Machine-learning estimates, not calculations

crystal, space group, system, functional, remark, result
monoclinic HfO2, -, P on O's site next to Sr on Hf's site, ML-predicted HSE06, -, fixed-charge binding energy for P_O(+3) + Sr_Hf(-2) → P_O–Sr_Hf(+1) 2.24 eV
InGaZnO4, P2/m, "Ca substituting for Zn next to an O atom at an interstitial site, an ordered alloy", ML-estimated HSE06, -, binding energy (positive if they attract) (Ca_Zn(0) + O_i(+1) → Ca_Zn–O_i(+1)) 0.27 eV
beta-Ga2O3, -, Li_Ga-Y_Ga complex, estimated HSE06, shallow levels aren't counted, +1/0 thermodynamic level below the CBM 3.18 eV
quartz-type GeO2, -, fluorine at an oxygen site paired with a sodium interstitial, ML-predicted HSE06, shallow levels aren't counted, E(+2/0) − E_VBM 3.24 eV
wurtzite AlN, P63mc, Li-on-Al substitution immediately neighbouring one Ni atom in an interstitial position, estimated HSE06, -, charge-neutral pair binding energy 4.38 eV
HfSiO4, I41/amd, B atom occupying a Si site paired with substitutional C on the Hf sublattice, ML-HSE06, -, pair binding energy at total charge -1 0.51 eV
tungstenite (WS2), P63/mmc, Mo on W's site next to interstitial Cr, ML-HSE06, -, binding energy (positive if they attract) (Fermi level at the valence band's top) -0.02 eV
AlAs, F-43m, "+3 state of interstitial Lu, zinc-blende", ML-HSE06, -, kinetic barrier to long-range diffusion 1.69 eV
cubic BN, -, Mn_B substitutional defect in the first coordination shell of Ba substituting for B, surrogate HSE06, shallow levels aren't counted, energy of the +2/+1 transition below the conduction band bottom 5.03 eV
cubic Y2O3, Ia-3, nearest-neighbour configuration of a single Al atom replacing Y and the S-on-O substitution, ML-predicted HSE06, -, binding energy (attraction positive) for Al_Y(0) + S_O(0) → Al_Y–S_O(0) 1.15 eV
BeO, P63mc, "diffusing Cr interstitials in the +1 charge state, wurtzite", surrogate HSE06, -, kinetic barrier to long-range diffusion 1.25 eV
α-quartz SiO2, -, P_Si-Se_O complex, ML-estimated HSE06, -, binding energy (Fermi level at the conduction band's bottom) 1.39 eV
diamond cubic silicon, Fd-3m, Mn interstitial adjacent to the vanadium interstitial, estimated HSE06, -, binding energy E_b (energy released on pairing) for Mn_i[0] + vanadium_i[0] ⇌ (Mn_i-vanadium_i)[0] 1.29 eV
tetragonal SnO, -, yttrium substituting for tin beside beryllium substituting for tin, estimated HSE06, -, equilibrium binding energy at the valence band's top 0.32 eV
bixbyite In2O3, -, 1NN complex of As at a site normally held by O with the Hf_In substitutional defect, estimated HSE06, -, neutral binding energy 1.08 eV
3C-SiC, F-43m, substitutional Sb on the C site in the first coordination shell of interstitial O, ML-predicted HSE06, -, binding energy with pair and constituents neutral -0.05 eV
cubic diamond (C), -, complex of an interstitial K atom and substitutional Al on the C site at nearest-neighbour separation, surrogate HSE06, -, binding energy for E_F pinned at mid-gap 1.25 eV
alpha-Al2O3, R-3c, nearest-neighbor pair of a Na atom at an interstitial site and Ca at an Al site, surrogate HSE06, shallow levels aren't counted, ε(+1/0) referenced to the valence band edge 0.74 eV
zinc-blende GaSb, F-43m, K_i-Li_i pair, ML-HSE06, shallow levels aren't counted, transition level above valence band (+2/0) 0.66 eV
rock-salt MgO, -, Ga-on-Mg substitution immediately neighbouring substitutional P on the O site, surrogate HSE06, shallow levels aren't counted, ε(+4/+2) referenced to the valence band edge 0.72 eV
monoclinic ZrO2, P21/c, Mg_Zr-N_i pair, ML-predicted HSE06, -, binding energy (positive if they attract) (Fermi level at mid-gap) 1.18 eV
ZnO, -, "Co on interstitial sites carrying total charge +3, wurtzite", estimated r2SCAN, -, migration enthalpy 1.28 eV
HfZrO4, Pc, "complex of copper on the hafnium site and interstitial cobalt, an ordered alloy", surrogate HSE06, -, binding energy (positive if they attract) (Cu_Hf(-3) + Co_i(+1) → Cu_Hf–Co_i(-2)) 1.41 eV
zinc-blende GaAs, -, "O atom at an interstitial site, q = 0", surrogate HSE06, -, migration barrier 2.06 eV